Neural-network predictions for possibly hypothetical materials (not calculations)

## AcBiO2Te (No. 63)
ML-r2SCAN + SOC results
VB spin-splitting coefficient α: 0.0000 eV Å

## LiAgAl2Br8 (No. 147)
ML-r2SCAN + SOC results
VB spin-splitting coefficient α: 0.0000 eV Å

## SbF3 (No. 36)
ML-r2SCAN + SOC results
VB spin-splitting coefficient α: 0.0869 eV Å

## ordered SrTe0.2S0.8 (No. 87)
ML-r2SCAN + SOC results
VB spin-splitting coefficient α: 0.0000 eV Å

## LiP3O8 (C2/m)
ML-r2SCAN + SOC results
VB spin-splitting coefficient α: 0.0000 eV Å

## Tl4H10Pb14O3 (No. 2)
ML-r2SCAN + SOC results
VB spin-splitting coefficient α: 0.0000 eV Å

## Rb3YSc2Te6 (No. 12)
ML-r2SCAN + SOC results
VB spin-splitting coefficient α: 0.0000 eV Å

## C26At18Cl6N2Co2 (No. 2)
ML-r2SCAN + SOC results
VB spin-splitting coefficient α: 0.0000 eV Å